Approximate values from a learned model for known or invented materials

When Au₃₂TeS₁₅ in P4̄3m is calculated with ML-r2SCAN and HSE06, the max. longitudinal piezo coefficient d is 3.4 pC/N.

We ran ML-r2SCAN+U on Li₂CoF₅ in Pnma and found that its ρ is 3.45 g/cc.

When Ac₄Ca₂CdMoO₁₂ in C2/m is calculated with ML-r2SCAN shifted to the HSE06 gap, the optical anisotropy Δn in the long-wavelength limit is 0.0195.

When Sr2HgZn2Te5 in I-4m2 is calculated with ML-HSE06, the high-frequency polarizability α_∞ is 53.1 Å³ per formula unit.